Estimated by a model fitted to DFT

estimated r2SCAN+rVV10 gives tetragonal InGaP<sub>2</sub>(100) [zincblende (110)] grown on chalcopyrite MgGeAs<sub>2</sub>(001) a work of separation W<sub>sep</sub> of 1.3 J/m^2.
estimated r2SCAN+rVV10 gives cubic YMg(100) grown on orthorhombic MoO<sub>3</sub>(100) (remark: this method failed a lab check: work of separation) a work of separation W<sub>sep</sub> of 6 J/m^2.
estimated r2SCAN+rVV10 predicts that orthorhombic CaZrO<sub>3</sub>(001) grown on rhombohedral Ba<sub>3</sub>Nb<sub>2</sub>O<sub>8</sub>(01-12) has a work of separation W<sub>sep</sub> of 1.3 J/m^2.
estimated r2SCAN+rVV10 predicts that R-3m Ti5Al2C3(0001) on Pm-3m Ti3AlC(110) has a work of separation W<sub>sep</sub> of 4.1 J/m^2.
estimated r2SCAN+rVV10 predicts that rhombohedral AlF<sub>3</sub>(10-11) grown on hexagonal BN(0001) has a work of separation W<sub>sep</sub> of 0.2 J/m^2.
estimated r2SCAN+rVV10 predicts that hexagonal MnSb(10-10) grown on cubic SrF<sub>2</sub>(110) (remark: this method failed a lab check: work of separation) has a work of separation W<sub>sep</sub> of 0.4 J/m^2.
estimated r2SCAN+rVV10 gives cubic pyrochlore Ca<sub>2</sub>Nb<sub>2</sub>O<sub>7</sub>(110) grown on monoclinic InNbO<sub>4</sub>(110) a work of separation W<sub>sep</sub> of 1.2 J/m^2.
estimated r2SCAN+rVV10 gives tetragonal MoO<sub>2</sub>(001) grown on 4H-CdBr<sub>2</sub>(0001) [4H polytype] (remark: this method failed a lab check: work of separation) a work of separation W<sub>sep</sub> of 0.4 J/m^2.